compound & symmetry & system & method & remark & result \\
\hline
AlGeBO5 & Pnnm, orthorhombic & - & ML-r²SCAN & - & static relative permittivity 8.1 \\
CsNa3In4Te8 & P4/mcc & Te vacancy & ML-r2SCAN with HSE06 band edges & further charges may be stable & acceptor ionization energy (-/0) 1.55 eV \\
AgIn2AsSe2 & Cm, monoclinic & - & ML-DD-r2SCANH with spin-orbit coupling & - & predicted band gap 0.57 eV \\
K3TiS3 & C2/m, monoclinic & Ti hopping between interstitial positions, ion charge: 3, path: the easiest & ML-r2SCAN+rVV10 on a learned potential's paths & - & activation barrier for hopping 0.99 eV \\
Ga2TeS2 & Cc, monoclinic & Sb(Te) & ML-HSE & further charges may be stable & acceptor ionization energy (-/0) 0.79 eV \\
HgCdS (Hg content 18.75%)/Al0.75Ga0.25As0.4375Sb0.5625 interface, pseudomorphic on InAs0.1875P0.8125(001) & - & - & ML-HSE06+SOC & this method failed a lab check & CBO (second layer relative to the first layer) 1.23 eV \\
Zn4SeS3 & R3m, rhombohedral & H(i) & an ML model of the study of a defect (r2SCAN, against HSE06's band edges) & further charges may be stable & mid-gap defect formation energy in the most favourable chemical-potential limit 2.19 eV \\
SrMg2O3 & P4_2/mnm, tetragonal & - & ML-r²SCAN & - & mh* 1.63 m_e \\
non-crystalline Ta–Nb–Ti–Mg–O (11.4 at.% Ta, 8.9 at.% Nb, 6.3 at.% Ti, 5.1 at.% Mg and 68.4 at.% O) & - & - & ML-r2SCAN+rVV10 & a learned potential made the glass & Young's modulus E 93 GPa \\
SrMgSiO4 & Pnma, orthorhombic & (100) surface plane, from the bulk band edges & ML-HSE & - & ionization potential 5.21 eV \\
Ti2Al5Ga18Sn3Rh2 & Amm2, orthorhombic & - & ML-r²SCAN & - & compression modulus 88 GPa \\
Ba2LaWO6 & C2/m, monoclinic & - & ML-r2SCAN+U & - & mh* 5.3 m_e \\